At the ML-r2SCAN with hybrid band edges level, the 4H-SiC–Al0.9P0.1S1.6 interface (remark: a learned potential made the glass; this method failed a lab check) shows an electron barrier height of 1.1 eV.
According to ML-HSE06, Cu2UBr6 (P21/c) has an estimated bandgap of 2.6 eV.
According to ML-r2SCAN+rVV10, Rh(111) on NiSi(210) (remark: this method failed a lab check) has an ideal work of separation of 4.3 J/m2.
According to ML-r2SCAN+rVV10, non-crystalline Ta18.6W4.9Ti3.2Al2.3O71 (remark: a learned potential made the glass) has an E_form of -2.9 eV per atom.
At the ML model of the study of a defect (r2SCAN, against HSE06's band edges) level, Zn-site Al (Al_Zn) in Zn8Se7S (F-43m) (remark: further charges may be stable) shows a ΔE_f of the defect at midgap under optimal growth conditions for its formation of -0.3 eV.
At the ML-r2SCAN level, potassium indium fluoride (K3InF6) (C2) shows a low-frequency dielectric constant of 5.7.
At the ML-r2SCAN level, a (001) slab of Au-Ga-Sn compound Au4GaSn5 (Immm) shows a surface energy of 0.5 J/m2.
At the ML-r2SCAN level, gallium boride (Ga7B3) (Fm-3) shows a bulk modulus B_0 of 87 GPa.
According to ML-r2SCAN, gallium hafnium bromide (Ga2HfBr6) (P-31m) has a high-frequency dielectric constant ε_∞ (r2SCAN) of 4.3.
According to ML-r2SCAN+rVV10, Cu in dilute solid solution in Ge (R-3m) has a solution energy relative to the elemental solute of 1.2 eV.
According to ML-r2SCAN on a learned potential's paths, Ag migration by the interstitial mechanism in RaAg (P63/mmc) (path: the easiest) has a migration energy of 0.3 eV.
At the ML-HSE06 level, non-crystalline Al25Ta7.6Si3.6O63.8 (remark: a learned potential made the glass) shows an estimated band gap E_g including band-tail states of 5.1 eV.
At the ML-r2SCAN level, a PdTe/AlGaN2(000-1) Schottky junction shows an interfacial energy per unit area (γ_int) of 1.9 J/m2.
According to ML-r2SCAN with HSE06's shift, non-crystalline indium-gallium-silicon-selenium (25 at.% In, 16 at.% Ga, 24 at.% Si and 35 at.% Se) (remark: a learned potential made the glass; this method failed a lab check) has an estimated band gap energy by the Tauc method of 0.8 eV.
At the ML-r2SCAN level, crystalline Mo3Mg on amorphous Al2O3 with 4.5 O/nm² between them (remark: a learned potential made the glass; this method failed a lab check) shows a Φ_m,eff of 4.1 eV.
According to ML-r2SCAN, the (010) surface of Sc4SnBiN (Cmcm) has a work function φ of 3.2 eV.